Sn2Cd2AsP3 (#5), Al atom occupying a Cd lattice site (Al_Cd) by ML-r2SCAN with HSE06 band edges (remark: further charges may be stable) => ε(0/+) − Ev 0.94 eV